Approximate values from a learned model for real and hypothetical materials:

With ML-r2SCAN meta-GGA, we obtain for ZnCd3GeP4 [P4/nmm] a shear elastic modulus of 30.0 GPa.
Calculations on hexagonal CdS(11-20)/Ge(100) with ML-r2SCAN+rVV10 (remark: this method failed a lab check) yield an ideal work of separation of 1.00 J/m2.
Calculations on BeO(10-10) on an AlTaO₄(010) substrate with ML-r2SCAN+rVV10 with HSE06 band edges yield a valence band discontinuity ΔEv (positive if higher in the film) of -0.27 eV.
Calculations on a K₀.₅Na₀.₅TaO₃/BiGaO₃ heterostructure, (001) orientation, at the in-plane lattice constant of LSAT with an ML model of a dielectric-dependent hybrid + spin-orbit coupling (remark: this method failed a lab check) yield a conduction band discontinuity ΔEc (positive if higher in the second layer) of 0.37 eV.
Calculations on TiVO₄ [No. 2] with ML-r2SCAN+U yield a shear elastic modulus of 77 GPa.
Calculations on Mo(110)/BaWO₄(001) with ML-r2SCAN+rVV10 (remark: this method failed a lab check) yield an ideal work of separation of 1.30 J/m2.
Calculations on Zr4Mn3Fe3Ni2 [Amm2] with ML-r2SCAN meta-GGA yield a compression modulus of 123 GPa.
Calculations on amorphous Ta63Fe37 oxide with ML-r2SCAN with HSE06's shift (remark: a learned potential made the glass; this method failed a lab check) yield an estimated Tauc gap energy ET of 4.35 eV.
With ML-r2SCAN+rVV10, we obtain for Ca₃InSnBi₆ [No. 13] a formation energy from the elements of -0.46 eV atom⁻¹.
Calculations on a PbSn₀.₅Ti₀.₅O₃/K₀.₅Na₀.₅Ta₀.₂₅Nb₀.₇₅O₃ heterostructure, (001) orientation, at the in-plane lattice constant of Sr₀.₅Pb₀.₅HfO₃ with an ML model of a dielectric-dependent hybrid + spin-orbit coupling (remark: this method failed a lab check) yield a conduction band discontinuity ΔEc (positive if higher in the second layer) of -0.73 eV.
With ML-r2SCAN meta-GGA, we obtain for the (10-11) face of La₃Co₇Zn₂ [No. 166] a vacuum work function of 2.67 eV.
Calculations on Sc₄Ti₄CuC₄ [No. 12] with ML-r2SCAN meta-GGA yield a formation energy from the elements of -0.58 eV atom⁻¹.
Calculations on amorphous SiO2/HfO2 with an oxide layer of 50% Ce and 50% W with ML-r2SCAN meta-GGA (remark: a learned potential made the glass; this method failed a lab check; the HfO2 is largely crystalline) yield a ΔVT of -0.474 V.
Calculations on Y₆GaTe₂Au₂Se₉ [No. 1] with ML-r2SCAN+rVV10 yield an estimated band gap Eg of 0.27 eV.
Calculations on SrSn0.75Ti0.25O3/SrTiO3 on SrTiO3(001) with an ML model of a dielectric-dependent hybrid + spin-orbit coupling (remark: this method failed a lab check) yield a valence band discontinuity ΔEv (positive if higher in the first layer) of -0.76 eV.
With ML-r2SCAN meta-GGA, we obtain for LiNaBaMgAt₆ [No. 9] an estimated band gap Eg of 3.08 eV.
Calculations on C5H5CsN2O2 [P21/c] with ML-r2SCAN+rVV10 yield a compression modulus of 17.0 GPa.
With ML-r2SCAN+rVV10 on a learned potential's paths, we obtain for interstitial Se diffusion in Cd₄TeSe₃ [No. 215] (path: the easiest) a migration barrier of 0.42 eV.
Calculations on MgNiIrAl [No. 216] with ML-r2SCAN meta-GGA yield an estimated band gap Eg of 0.00 eV.
With ML-r2SCAN+rVV10 with HSE06 band edges, we obtain for P-3m1 Pr2O2S(0001) on Fd-3m Ge(110), fit 3 (remark: 4f levels left out) a valence band discontinuity ΔEv (positive if higher in the film) of -2.47 eV.
With ML-r2SCAN meta-GGA, we obtain for non-crystalline niobium-boron-nitrogen (47 at.% Nb, 46 at.% B and 7 at.% N, 3.109 g/cm3) (remark: a learned potential made the glass) a zero-frequency dielectric constant of 15.7.
With ML-r2SCAN meta-GGA, we obtain for Zr₂Mo₅Sn₃ [No. 25] a formation energy from the elements of -0.17 eV atom⁻¹.
With ML-r2SCAN meta-GGA, we obtain for the (10-11) face of Sc₃AlO₆ [No. 148] (from the bulk band edges) an IP of 6.48 eV.
With ML-r2SCAN with HSE06's shift, we obtain for amorphous Ag46Ge16S38 (remark: a learned potential made the glass; this method failed a lab check) an estimated Tauc gap energy ET of 1.24 eV.